Estimates, from a fitted model

Columns: ML-estimated indentation hardness [GPa]; ML-estimated incompressibility [gigapascals]; ML-estimated rigidity modulus [GPa]; ML-estimated average atomic volume [Å³]
Sc2IrPd5Si: 5.8 175 61 15.3
Ba2Pt4S15Sb3Tl9: 1.00 30.4 13 26
K9SbO6: 1.45 31.0 14 21
ZnTaTiVZr: 4.65 129 49 17.4
Cs2(N3)B: 1.72 24.7 9 23
Rb1.1Ni0.83Bi0.97Pd0.028Pt0.112S2.96: 1.31 28.5 15 25
Ga0.993Pt0.009Os0.006Sb0.993S0.993 (No. 198): 3.23 40.2 23 24
germanium carbide: 24.4 198 160 11.9
Mn2.15Ir5B1.92P0.08: 6.8 265 110 12.4
AlO3 (No. 62): 10.0 124 100 9.5
Tb3Nb13Au2: 4.41 148 45 19.5
MgSnP2: 4.84 63 28 25
Al1.6Ga0.4O3: 18.2 220 120 9.1
Mn2TeO6: 10.1 166 80 10.9
FePb (No. 191): 2.26 59 36 19.9
BaPrTlS3: 1.77 39.8 23 29
BaSnH2O4: 3.38 65 32 12.5
CrBi2: 1.37 56 20 25
ScMoN3: 8.8 134 63 12.5
Ni3P2: 4.99 178 63 11.7
Ni0.9Mn0.1 (No. 225): 1.78 179 90 11.2
Bi5ClO7: 2.18 40.5 22 18.2
KAl2Cu2: 3.63 46.7 24 21
Cu2CdGeTe0.72Se3.28 (No. 31): 2.31 62 22 24
In4SiC4: 6.0 104 55 16.2
TmIrIn: 5.4 122 40 20
Sm3AlS6: 4.20 73 33 23
InCl3: 0.68 13.4 7.8 27
CSe: 1.32 6.6 3.9 26